Surrogate-model predictions

ML-estimated HSE06 predicts that Te_int with charge +2 in β-Si3N4 has a migration barrier of 0.24 eV.
ML-HSE06 gives interstitial N atoms in charge state -1 in ZrSiO4 [I41/amd] (zircon-type) a migration barrier of 1.44 eV.
ML-r2SCAN predicts that N(i) carrying total charge -3 in SnO2 [P42/mnm] (rutile) has an energy barrier for diffusion (excluding formation) of 1.47 eV.
ML-r2SCAN gives Si_int in the 0 charge state in Hf0.5Zr0.5O2 in hafnia's polar orthorhombic form, with Hf and Zr in alternate (001) planes a diffusion barrier of 1.14 eV.
estimated r2SCAN predicts that Au interstitial in the -1 charge state in Si [Fd-3m] (diamond-cubic) has a migration barrier of 0.59 eV.
surrogate HSE06 predicts that interstitial Ta, q = +5 in CaF2 [Fm-3m] (fluorite-type) has a long-range migration barrier of 2.78 eV.
estimated r2SCAN predicts that migration of interstitial Nb in ZrO2 [P42/nmc] (tetragonal, charge +1) has a hopping barrier for long-range diffusion of 2.05 eV.
ML-estimated HSE06 gives the +2 state of the He interstitial in InP (zinc-blende) a migration barrier of 1.07 eV.
ML-r2SCAN predicts that W migration by the interstitial mechanism in ZnS [F-43m] (zinc-blende, charge +6) has a migration barrier of 2.29 eV.
ML-predicted HSE06 gives interstitial nitrogen diffusion in GeO2 [P42/mnm] (rutile, charge +3) a kinetic barrier to long-range diffusion of 1.19 eV.
estimated r2SCAN predicts that Mo(Si) diffusing via V(Si) in TiSi2 [Fddd] (C54) has a migration barrier of 1.92 eV.
ML-predicted r2SCAN gives Mn_int(+1) in In2O3 (bixbyite) a migration energy of 0.75 eV.
ML-estimated r2SCAN predicts that the -1 state of Br(O) diffusing via V(O) in polar orthorhombic HfO2 has a migration barrier of 3.24 eV.
ML-estimated r2SCAN gives Fe migration by the interstitial mechanism in ZnTe [F-43m] (zinc-blende, charge +1) a kinetic barrier to long-range diffusion of 0.45 eV.
ML-predicted r2SCAN predicts that interstitial Ta atoms [+1] in zinc-blende GaAs has a long-range migration barrier of 1.65 eV.
ML-r2SCAN gives Zr_i [+2] in La2O3 [P-3m1] (hexagonal) a diffusion barrier of 1.62 eV.
ML-estimated r2SCAN gives C atom at an interstitial site in the 0 charge state in orthorhombic Si2N2O a rate-limiting migration barrier of 2 eV.
ML-estimated r2SCAN predicts that interstitial Br atoms in charge state -1 in GaP (zinc-blende) has a long-range migration barrier of 0.89 eV.
ML-predicted HSE06 predicts that mobile interstitial Pt [0] in zinc-blende BAs has an energy barrier for diffusion (excluding formation) of 1.29 eV.
ML-estimated HSE06 predicts that C atom at an interstitial site [0] in zinc-blende CdTe has a diffusion barrier of 0.83 eV.
ML-estimated r2SCAN gives I_O + V_O complex in charge state +3 in Al2O3 (θ-phase) a diffusion barrier of 2.64 eV.
surrogate r2SCAN predicts that W on interstitial sites [+2] in BeO (wurtzite) has a kinetic barrier to long-range diffusion of 2.22 eV.
surrogate r2SCAN predicts that As(C) diffusing via V(C) carrying total charge +1 in SiC (4H) has a migration enthalpy of 5.13 eV.
estimated HSE06 hybrid DFT gives vanadium migration by the interstitial mechanism in WS2 [P63/mmc] (bulk 2H, charge +2) a migration barrier of 1.44 eV.
estimated HSE06 predicts that the interstitial As atom with charge +3 in anatase TiO2 has a migration barrier of 1.48 eV.
surrogate r2SCAN gives I interstitial in the -1 charge state in cubic BN a diffusion barrier of 2.49 eV.
ML-predicted r2SCAN predicts that O migration by the vacancy mechanism in Ru [P63/mmc] (hcp, on Ru's site, paired with a vacancy of Ru) has a kinetic barrier to long-range diffusion of 1.48 eV.
ML-r2SCAN predicts that the +2 state of the interstitial Ta atom in Y3Al5O12 [Ia-3d] (garnet) has a rate-limiting migration barrier of 1.44 eV.
ML-r²SCAN gives vacancy-mediated vanadium diffusion on the N sublattice in rock salt TiN a migration barrier of 3.53 eV.
ML-HSE06 gives interstitially diffusing As in charge state 0 in HfSiO4 [I41/amd] (zircon-type) an energy barrier for diffusion (excluding formation) of 0.67 eV.
estimated HSE06 gives the In interstitial with charge +3 in Cu2O (cuprite) a long-range migration barrier of 0.76 eV.
ML-estimated r2SCAN gives the Pt_N-V_N pair in TaN (WC-type) a long-range migration barrier of 5.02 eV.